Surrogate-model predictions

Compound & Space group & Case & Method & Remark & Result \\
\hline
rutile GeO2 & - & C on the O site beside an As atom occupying a Ge site & ML-estimated HSE06 & shallow levels aren't counted & +7/+5 transition level relative to the CBM (downward) 3.55 eV \\
monoclinic ZrO2 & - & single Cr interstitial immediately neighbouring the Nb-on-Zr substitution & surrogate HSE06 & shallow levels aren't counted & charge transition level (+2/+1) below the conduction band minimum 1.87 eV \\
crystalline InGaZnO4, with Ga and Zn ordered in rows & - & first-neighbour pair formed by the Mg-on-Zn substitution and Ag on the In sublattice & surrogate HSE06 & shallow levels aren't counted & E_C − ε(-1/-2) 1.58 eV \\
4H-SiC & - & substitutional Be on the Si site in the first coordination shell of a single Te atom replacing Si & estimated HSE06 & shallow levels aren't counted & ε(0/-2) measured down from the conduction band edge 0.11 eV \\
wurtzite ZnO & - & Cl on O's site next to Ti on Zn's site & ML-predicted HSE06 & shallow levels aren't counted & depth of the +3/+2 level below the CBM 0.75 eV \\
bixbyite In2O3 & Ia-3 & Na on In's site next to Na on In's site & ML-estimated HSE06 & shallow levels aren't counted & transition level below conduction band (-1/-2) 1.02 eV \\
HfZrO4 & Pc & nearest-neighbour configuration of C substituting for O and a single Fe atom replacing Hf, an ordered alloy & ML-HSE06 & shallow levels aren't counted & E_C − ε(-3/-4) 1.67 eV \\
HfO2 & Pca21 & Y on Hf's site next to interstitial Cr & estimated HSE06 & shallow levels aren't counted & ε(0/-1) measured down from the conduction band edge 2.05 eV \\
diamond-cubic Ge & Fd-3m & Si at a site normally held by Ge and substitutional Au on the Ge site side by side & estimated HSE06 & shallow levels aren't counted & energy of the -1/-2 transition below the conduction band bottom 0.06 eV \\
wurtzite GaN & P63mc & nearest-neighbour pair of Se occupying one N site and the N interstitial & ML-HSE06 & shallow levels aren't counted & energy of the +4/+2 transition below the conduction band bottom 3.14 eV \\
β-Ga2O3 & - & Ge on the Ga sublattice next to the C_O substitutional defect & estimated HSE06 & shallow levels aren't counted & ε(+5/+1) measured down from the conduction band edge 2.23 eV \\
MgO & Fm-3m & nearest-neighbor pair of a N_i interstitial and an extra, interstitial copper atom & estimated HSE06 & shallow levels aren't counted & energy of the +1/0 transition below the conduction band bottom 3.52 eV \\
zinc-blende ZnTe & - & nearest-neighbour pair of Se substituting for Te and substitutional Ti on the Zn site & estimated HSE06 & shallow levels aren't counted & E_C − ε(0/-1) 0.06 eV \\
theta-Al2O3 & C2/m & Ge on Al's site next to Mn on Al's site & surrogate HSE06 & shallow levels aren't counted & +1/0 thermodynamic level below the CBM 3.94 eV \\
rhombohedral LaAlO3 & R-3c & complex of Be in place of one La atom and Mg substituting for Al & ML-HSE06 & shallow levels aren't counted & +2/+1 thermodynamic level below the CBM 5.08 eV \\
wurtzite AlN & - & Cl on N's site next to Fe on Al's site & ML-estimated HSE06 & shallow levels aren't counted & +2/+1 level below the conduction band minimum 3.88 eV \\
ZrSiO4 & I41/amd & Ca at a site normally held by Si immediately neighbouring the Na interstitial & estimated HSE06 & shallow levels aren't counted & E_C − ε(+1/-1) 4.95 eV \\
hafnon, HfSiO4 & - & complex of Ga in place of one Si atom and Ti at a Hf site & surrogate HSE06 & shallow levels aren't counted & charge transition level (-2/-3) below the conduction band minimum 0.48 eV \\
c-BN & - & one I atom in place of a host N atom paired with W occupying one B site at nearest-neighbour distance & estimated HSE06 & shallow levels aren't counted & CBM-referenced depth of ε(+5/+4) 4.98 eV \\
bixbyite Y2O3 & - & extra, interstitial Ni atom beside P in place of one O atom & ML-estimated HSE06 & shallow levels aren't counted & +7/+6 level below the conduction band minimum 4.79 eV \\
diamond cubic Si & Fd-3m & interstitial C next to interstitial Co & ML-estimated HSE06 & shallow levels aren't counted & E_C − ε(+1/0) 0.61 eV \\
zinc-blende ZnS & - & extra H atom between lattice sites and substitutional O on the S site side by side & estimated HSE06 & shallow levels aren't counted & E_C − ε(+1/-1) 1.02 eV \\
diamond & - & complex of Al substituting for C and a Fe atom at an interstitial site & ML-predicted HSE06 & shallow levels aren't counted & transition level below conduction band (+1/0) 3.22 eV \\
bulk 2H-WSe2 & - & Na_W substitutional defect and substitutional P on the Se site on neighbouring sites & ML-HSE06 & shallow levels aren't counted & transition level below conduction band (0/-1) 0.88 eV \\